Estimated by a model fitted to DFT

A complex of a S-for-N substitution and a Mo-for-B substitution in h-BN (No. 194) was studied in surrogate HSE06 hybrid DFT (remark: shallow levels aren't counted), where its (+/0) CTL above the VBM equals 3.13 eV.
A complex of interstitial H and a Si monovacancy in alpha-quartz O2Si (No. 154) was studied in ML-HSE06 hybrid DFT (remark: shallow levels aren't counted), where its (2-/3-) CTL above the VBM equals 5.36 eV.
A complex of a Zn-for-Hf substitution and a Si-for-Zr substitution in ordered Hf0.5Zr0.5O2 (No. 7) (an ordered alloy) was studied in estimated HSE06 hybrid DFT (remark: shallow levels aren't counted), where its (0/-) CTL above the VBM equals 1.24 eV.
A complex of a B-for-Si substitution and an Au-for-C substitution in 4H-CSi was studied in ML-predicted HSE06 hybrid DFT (remark: shallow levels aren't counted), where its (-/2-) CTL above the VBM equals 2.29 eV.
A complex of a P-for-Al substitution and a Nb-for-Al substitution in 2H-AlN was studied in surrogate HSE06 hybrid DFT (remark: shallow levels aren't counted), where its (3+/2+) CTL above the VBM equals 2.63 eV.
Within estimated HSE06 hybrid DFT, a complex of a Sn-for-Ca substitution and a Li-for-Ca substitution in CaF2 (No. 225) (remark: shallow levels aren't counted) is found to have a (2-/3-) CTL above the VBM of 8.7 eV.
Within ML-HSE06 hybrid DFT, a complex of a Fe-for-Hf substitution and a Ba-for-Hf substitution in monoclinic HfO2 (remark: shallow levels aren't counted) is found to have a (2-/3-) CTL above the VBM of 2.29 eV.
Within estimated HSE06 hybrid DFT, a complex of a Mg-for-Sn substitution and a Mg-for-Sn substitution in tetragonal OSn (remark: shallow levels aren't counted) is found to have a (0/2-) CTL above the VBM of 0.44 eV.
Within ML-estimated HSE06 hybrid DFT, C on O's site next to a vacancy of Zr in monoclinic ZrO2 (P21/c) (remark: shallow levels aren't counted) is found to have a (-/2-) CTL above the VBM of 4 eV.
Within ML-predicted HSE06 hybrid DFT, a complex of a Zn-for-Si substitution and an O antisite on the Si site in sinoite (N2OSi2) (remark: shallow levels aren't counted) is found to have a (0/-) CTL above the VBM of 2.07 eV.
A complex of interstitial H and a Nb-for-Zn substitution in zincblende SeZn was studied in surrogate HSE06 hybrid DFT (remark: shallow levels aren't counted), where its (2+/0) CTL above the VBM equals 1.11 eV.
A complex of a Re-for-Zn substitution and a Nb-for-In substitution in GaInO4Zn (No. 10) (an ordered alloy) was studied in ML-estimated HSE06 hybrid DFT (remark: shallow levels aren't counted), where its (6+/5+) CTL above the VBM equals 0.67 eV.
Within estimated HSE06 hybrid DFT, a complex of a N monovacancy and a Sc-for-Si substitution in beta-N4Si3 (remark: shallow levels aren't counted) is found to have a (-/2-) CTL above the VBM of 3.85 eV.
Within estimated HSE06 hybrid DFT, a complex of interstitial Si and a substitutional vanadium dopant in diamond cubic Si (remark: shallow levels aren't counted) is found to have a (2+/+) CTL above the VBM of 0.09 eV.
Within ML-predicted HSE06 hybrid DFT, Li on In's site next to Zr on In's site in bixbyite In2O3 (Ia-3) (remark: shallow levels aren't counted) is found to have a (2+/+) CTL above the VBM of 0.31 eV.
A complex of interstitial Be and a P-for-O substitution in β-Ga2O3 (No. 12) was studied in estimated HSE06 hybrid DFT (remark: shallow levels aren't counted), where its (3+/+) CTL above the VBM equals 1.76 eV.
Within ML-estimated HSE06 hybrid DFT, F on O's site next to Sr on Hf's site in HfSiO4 (I41/amd) (remark: shallow levels aren't counted) is found to have a (0/-) CTL above the VBM of 0.8 eV.
Within surrogate HSE06 hybrid DFT, a complex of a Te-for-O substitution and an In-for-Mg substitution in periclase (MgO) (remark: shallow levels aren't counted) is found to have a (5+/3+) CTL above the VBM of 0.03 eV.
A complex of interstitial O and a Mn-for-Y substitution in bixbyite O3Y2 was studied in ML-HSE06 hybrid DFT (remark: shallow levels aren't counted), where its (-/2-) CTL above the VBM equals 2.47 eV.
Within estimated HSE06 hybrid DFT, a complex of interstitial vanadium and interstitial C in C (No. 227) (remark: shallow levels aren't counted) is found to have a (2+/+) CTL above the VBM of 0.55 eV.
A complex of a P-for-O substitution and a Li-for-Al substitution in α-Al2O3 (No. 167) was studied in estimated HSE06 hybrid DFT (remark: shallow levels aren't counted), where its (-/2-) CTL above the VBM equals 3.89 eV.
Within estimated HSE06 hybrid DFT, Nb on Zn's site next to Ta on Zn's site in ZnTe (F-43m) (remark: shallow levels aren't counted) is found to have a (2+/+) CTL above the VBM of 0.95 eV.
Within ML-predicted HSE06 hybrid DFT, a complex of a N-for-Si substitution and an In-for-Si substitution in zincblende Si0.5Ge0.5 (an ordered alloy) (remark: shallow levels aren't counted) is found to have a (0/-) CTL above the VBM of 0.71 eV.
Within ML-estimated HSE06 hybrid DFT, a complex of interstitial vanadium and interstitial C in fluorite CeO2 (remark: shallow levels aren't counted) is found to have a (7+/5+) CTL above the VBM of 1.85 eV.